Values estimated by a neural network for known or invented materials.

We ran ML-r²SCAN+rVV10 on K2CeAg2S4 (C2/m) and found that its formation enthalpy is -1.31 eV atom⁻¹.

We ran ML-r²SCAN on Ba4AgBi3O12 (#229) and found that its estimated band gap is 0.00 eV.

When CeSbSe3 (#14) is calculated with ML-r²SCANh, the static k value is 23.2.

When Ba4CePu3O12 (Im-3m) is calculated with ML-HSE06, the estimated band gap is 2.84 eV.

When GaMg2 (#62) is calculated with ML-r²SCAN, the plasma energy is 6.06 eV.

When Ge11Al8As76Se5 glass is calculated with ML-r²SCAN+D3 (remark: a learned potential made the glass), the estimated band gap excluding tail states is 1.47 eV.

We ran ML-r²SCAN+rVV10 with HSE06 band edges on a vacancy on the O sublattice in ordered K2.25Rb0.75I0.25Cl0.75O (#14) (defect formation energy minimized over growth conditions) (remark: further charges may be stable) and found that its formation energy for E_F in the middle of the band gap is 0.63 eV.

We ran ML-HSE06+SOC on Zn0.75Cd0.25Se0.25Te0.75/GaAs0.5Sb0.5 on GaSb(001) (remark: this method failed a lab check) and found that its conduction band offset of GaAs0.5Sb0.5 with respect to Zn0.75Cd0.25Se0.25Te0.75 is -0.58 eV.

We ran ML-r²SCAN on a neutral Ge vacancy in Ca2Zn5Ge (Cmcm) (Ge-rich) and found that its E_form is 2.04 eV.

We ran ML-r²SCAN with HSE06's shift on 93.3ZrO2–2.6Al2O3–4.1SrO glass (mol%) (remark: a learned potential made the glass; this method failed a lab check) and found that its estimated optical gap E_opt from Tauc extrapolation is 5.12 eV.

We ran ML-r²SCAN+rVV10 on Si18S21Te61 glass (remark: a learned potential made the glass) and found that its ΔE_f is -0.12 eV atom⁻¹.

When Sr21Gd2O24 (P2/m) (temperature: 300) is calculated with ML-r²SCAN, the average lattice thermal conductivity κ_L at 300 K without isotope scattering (Boltzmann transport equation, r2SCAN) is 5.2 W/m-K.

We ran ML-r²SCAN on the (001) surface of MgZn15Te14Se3 (P4mm) (from the bulk band edges) and found that its E_vac − E_VBM is 5.26 eV.

We ran ML-r²SCAN on the (111) surface of BeMn4S5 (P42/m) and found that its surface energy per unit area is 0.54 J/m^2.

When ordered K0.5Na0.5SbSe2 (#1) is calculated with ML-r²SCAN+rVV10, the m_e* is 0.51 m_0.

We ran ML-r²SCAN on the crystalline Zr3LuN4–a-HfSiO4 interface, interfacial oxygen 2 nm⁻² (remark: a learned potential made the glass) and found that its work of adhesion W_ad for rigid separation is 2.72 J/m^2.